Surrogate-model predictions

The Te-Ge pair (Te_O–Ge_In) in bixbyite indium sesquioxide (space group Ia-3, no. 206) was studied in surrogate HSE06 hybrid DFT (remark: shallow levels aren't counted), where its transition level ε(3+/+) measured from the VBM equals 1.04 eV.
Within ML-predicted HSE06 hybrid DFT, the Cu-C pair (Cu_Zn–C_O) in zinc(II) oxide (remark: shallow levels aren't counted) is found to have a transition level ε(4+/3+) measured from the VBM of 0.36 eV.